# Surrogate-model predictions for known or invented materials (not first-principles results)

RuSr₃IO₉(0001) slab [R-3, No. 148], from the bulk band edges by ML-HSE06 hybrid DFT => ionization energy 5.66 eV
TmTlTe₂(01-12) slab [R-3m, No. 166], from the bulk band edges by ML-r²SCAN+rVV10 (remark: 4f levels left out) => ionization energy 4.73 eV
LiNbN₂(100) slab [P1, No. 1], from the bulk band edges by ML-r2SCAN meta-GGA => ionization energy 5.02 eV
Sc₂MgO₄(151) slab [Cmcm, No. 63], from the bulk band edges by ML-r²SCAN+U => ionization energy 6.14 eV
Ga3ScO6 [R-3], (10-11) surface, from the bulk band edges by ML-r2SCAN meta-GGA => ionization energy 7.43 eV
BiAgRb₂(010) slab [Cmcm, No. 63], from the bulk band edges by ML-HSE06 hybrid DFT => ionization energy 2.50 eV
C₁₄H₉NOS(001) slab [P2₁, No. 4], from the bulk band edges by ML-r2SCAN meta-GGA => ionization energy 5.36 eV
C₅H₉N₂O₈Yb(101) slab [C222₁, No. 20], from the bulk band edges by ML-HSE06 hybrid DFT => ionization energy 8.28 eV